Surrogate-model predictions

At the surrogate HSE06 level, one Ba atom in place of a host Hf atom adjacent to N at an interstitial site in monoclinic HfO2 (P21/c) shows a Fermi-level-dependent binding energy at mid-gap of 0.84 eV.